Approximate values from a learned model for materials that may not exist (not first-principles results):

trigonal VNiSb2 (P-3m1)
functional: ML-r2SCAN
cohesive energy E_c: 3.84 eV/atom

rhombohedral Sr2ScSbO6 (R-3)
functional: ML-r2SCAN shifted to the HSE06 gap
Abbe number (ν_d): 46.5

orthorhombic MgBeGa4Se8 (Pbcn)
functional: ML-r2SCAN
phonon band centre: 185 1/cm

hexagonal YPdAs (P-62m)
functional: ML-r2SCAN
cohesive energy E_c: 4.95 eV/atom